Estimated by a model fitted to DFT

Within estimated r2SCAN+rVV10, Sc$_5$Ge$_3$(0001) on a Sn(101) substrate is found to have a work of separation of 2.2 J/m².
Within estimated r2SCAN+rVV10, Ru(0001) bonded to scheelite-type CaWO$_4$(001) (remark: this method failed a lab check: a work of adhesion's change between two substrates) is found to have a work of separation of 0.94 J/m².
Within estimated r2SCAN+rVV10, Pm-3n Nb3Te(100) on Pm-3m Ni3Si(100) is found to have a work of separation of 4.3 J/m².
Ru(10-11) on a ScPt(111) substrate was studied in estimated r2SCAN+rVV10, where its work of separation equals 3.77 J/m².
Within estimated r2SCAN+rVV10, Pnma Ni3B(010) on Im-3m V(100) is found to have a work of separation of 5.42 J/m².
Within estimated r2SCAN+rVV10, NiAl(110) on an YSF(10-10) substrate (remark: this method failed a lab check: work of separation) is found to have a work of separation of 0.55 J/m².
Pm-3m LaCd(111) on Fm-3m SrCl2(111) was studied in estimated r2SCAN+rVV10 (remark: this method failed a lab check: work of separation), where its work of separation equals 0.38 J/m².
Rh(111) on a Mo$_3$Si(111) substrate was studied in estimated r2SCAN+rVV10, where its work of separation equals 5.21 J/m².
ZrSi$_2$(021) on a Xe(100) substrate was studied in estimated r2SCAN+rVV10 (remark: this method failed a lab check: work of separation), where its work of separation equals 0.18 J/m².
BaAg$_5$(0001) on a Ti$_2$O(0001) substrate was studied in estimated r2SCAN+rVV10, where its work of separation equals 3.09 J/m².
Within estimated r2SCAN+rVV10, TiAl(101) on a CuInSe$_2$(101) substrate (remark: this method failed a lab check: work of separation) is found to have a work of separation of 1.92 J/m².
Within estimated r2SCAN+rVV10, MgGeP$_2$(110) on a NaF(100) substrate is found to have a work of separation of 0.4 J/m².
Within estimated r2SCAN+rVV10, Au(111) on an YbHg(110) substrate is found to have a work of separation of 2.57 J/m².
CoSi(110) on a KF(100) substrate was studied in estimated r2SCAN+rVV10 (remark: this method failed a lab check: work of separation), where its work of separation equals 0.46 J/m².
Within estimated r2SCAN+rVV10, Fm-3m Cu(111) on Fm-3m AcH2(111) is found to have a work of separation of 2.01 J/m².
VB$_2$(10-12) on an AgGaSe$_2$(101) substrate was studied in estimated r2SCAN+rVV10 (remark: this method failed a lab check: work of separation), where its work of separation equals 2.33 J/m².
In(101) on a Zr$_3$AlN(001) substrate was studied in estimated r2SCAN+rVV10, where its work of separation equals 2.28 J/m².
Within estimated r2SCAN+rVV10, V$_3$B$_4$(001) on a CaO(100) substrate (remark: this method failed a lab check: work of separation) is found to have a work of separation of 0.84 J/m².
Within estimated r2SCAN+rVV10, HoS(100) on a LiF(100) substrate (remark: this method failed a lab check: work of separation) is found to have a work of separation of 0.64 J/m².
I4/mcm Zr2Si(101) on P4/mbm Nb3B2(100) was studied in estimated r2SCAN+rVV10, where its work of separation equals 4.13 J/m².
Within estimated r2SCAN+rVV10, R-3m Y2C(10-14) on R-3c GaF3(10-14) (remark: this method failed a lab check: work of separation) is found to have a work of separation of 3.36 J/m².
Cu$_2$CdSiSe$_4$(010) on an YF$_3$(101) substrate was studied in estimated r2SCAN+rVV10, where its work of separation equals 0.34 J/m².
Within estimated r2SCAN+rVV10, MgAu(110) on a ScB$_{12}$(110) substrate is found to have a work of separation of 2.35 J/m².
Within estimated r2SCAN+rVV10, P63/mcm Hf5Ge3(10-10) on Pnma NdGaO3(001) (remark: this method failed a lab check: work of separation) is found to have a work of separation of 3.12 J/m².
Within estimated r2SCAN+rVV10, HfSiO$_4$(100) on a CuInO$_2$(01-12) substrate is found to have a work of separation of 1.46 J/m².
F-43m TiCoSb(100) on Fm-3m MgO(100) was studied in estimated r2SCAN+rVV10, where its work of separation equals 0.97 J/m².
Pmmn RuB2(100) on Cmcm InI(001) was studied in estimated r2SCAN+rVV10 (remark: this method failed a lab check: work of separation), where its work of separation equals 0.96 J/m².
TbAs(100) on a BiInO$_3$(100) substrate was studied in estimated r2SCAN+rVV10 (remark: this method failed a lab check: work of separation), where its work of separation equals 1.3 J/m².
Within estimated r2SCAN+rVV10, PtCoO$_2$(01-12) on a Ba$_3$P$_2$O$_8$(0001) substrate (remark: this method failed a lab check: work of separation) is found to have a work of separation of 0.47 J/m².
Within estimated r2SCAN+rVV10, Im-3m W(110) on Fm-3m ZrO2(110) (remark: this method failed a lab check: work of separation) is found to have a work of separation of 2.04 J/m².
Within estimated r2SCAN+rVV10, Gd$_2$BiO$_2$(001) on a PdCoO$_2$(0001) substrate is found to have a work of separation of 5.49 J/m².
IrO$_2$(101) on a MoP(0001) substrate was studied in estimated r2SCAN+rVV10, where its work of separation equals 4.95 J/m².